## Tl3HSe2O8 [C2/c]
ML-r²SCAN results
estimated gap slope with log volume: 2.54 eV

## FeAlRh2O6 [Pmma]
ML-r2SCAN+U results
estimated gap slope with log volume: -1.18 eV

## orthorhombic CrAgGeSe3 [Cmcm, No. 63]
ML-r²SCAN results
estimated gap slope with log volume: 0.58 eV

## rhombohedral CaGeLa2O6 [R-3, No. 148]
ML-r²SCAN results
estimated gap slope with log volume: -2.95 eV

## orthorhombic Al2ZnGeSe6 [Fdd2, No. 43]
ML-r2SCAN+rVV10 results
estimated gap slope with log volume: 0.02 eV

## melilite-type Be2Ho2GeO7
ML-r²SCAN results
remark: 4f levels left out
estimated gap slope with log volume: -5.16 eV

## monoclinic CsIrP2O8 [C2/m, No. 12]
ML-r²SCAN results
estimated gap slope with log volume: -0.12 eV

## rhombohedral LaSr3Sb3 [R-3, No. 148]
ML-r2SCAN+rVV10 results
estimated gap slope with log volume: 2.41 eV

## orthorhombic MnCaSrS3 [Cmcm, No. 63]
ML-r2SCAN+rVV10 results
estimated gap slope with log volume: 2.34 eV

## Mg5In2S8 [I-4m2]
ML-r²SCAN results
estimated gap slope with log volume: -3.13 eV

## monoclinic Ga4SeS4O [C2/c, No. 15]
ML-r²SCAN results
estimated gap slope with log volume: -1.70 eV

## tetragonal B2SbP [I-42d, No. 122]
ML-r²SCAN results
estimated gap slope with log volume: 1.64 eV

## orthorhombic Nd2BaO4 [Pnma, No. 62]
ML-r2SCAN+U results
remark: 4f levels left out
estimated gap slope with log volume: 0.58 eV

## Zn2TaN3 [Cmcm]
ML-r²SCAN results
estimated gap slope with log volume: 1.07 eV

## rhombohedral Ga2Cd4TaSb5O19 [R3, No. 146]
ML-r²SCAN results
estimated gap slope with log volume: -2.79 eV

## monoclinic GaMg2NaTe4 [C2/m, No. 12]
ML-r2SCAN+rVV10 results
estimated gap slope with log volume: 0.76 eV

## hexagonal RhDyO3 [P6_3cm, No. 185]
ML-r2SCAN+U results
remark: 4f levels left out
estimated gap slope with log volume: -1.50 eV

## monoclinic BeCu2SiSe3S [Cm, No. 8]
ML-r²SCAN results
estimated gap slope with log volume: -2.86 eV

## tetragonal Al10Ba5Te8S12 [I422, No. 97]
ML-r²SCAN results
estimated gap slope with log volume: 0.54 eV

## Sr3NF3 [P21/m]
ML-r²SCAN results
estimated gap slope with log volume: -2.39 eV

## monoclinic MoRb3F6 [C2/c, No. 15]
ML-r2SCAN+U results
estimated gap slope with log volume: -2.78 eV

## Ti9GeO20 [C2/m]
ML-r²SCAN results
estimated gap slope with log volume: -1.97 eV

## Zn9H13N4TbO9 [P-1]
ML-r2SCAN+rVV10 results
remark: 4f levels left out
estimated gap slope with log volume: -1.56 eV

## monoclinic Cr2Y2O7 [C2/m, No. 12]
ML-r2SCAN+U results
estimated gap slope with log volume: -0.31 eV